Surrogate-model predictions for known or invented materials

Ag2PbAlS4 (space group I-4, no. 82); ML-r2SCAN meta-GGA; largest shear thickness coupling k2 8.9 %
LuNb7O19 (space group P-6c2, no. 188); ML-r2SCAN meta-GGA; largest shear thickness coupling k2 0.4 %
Zr3Pd3Bi4 (space group I-42d, no. 122); ML-r2SCAN meta-GGA; largest shear thickness coupling k2 0.2 %
AgZn2GaTe4 (space group I-42m, no. 121); ML-r2SCAN meta-GGA; largest shear thickness coupling k2 0.1 %
Ca4Sn3GeP8 (space group Cm, no. 8); ML-r2SCAN meta-GGA; largest shear thickness coupling k2 12.5 %
ZnMnS2 (space group Pna2_1, no. 33); ML-r2SCAN meta-GGA; largest shear thickness coupling k2 1.2 %
Mg2Cd11Te3Se10 (space group I-4m2, no. 119); ML-r2SCAN+rVV10 and r2SCAN; largest shear thickness coupling k2 1.9 %
Ta3VCu2Au10Se14 (space group Pmc2_1, no. 26); ML-PBEsol+U; largest shear thickness coupling k2 1.0 %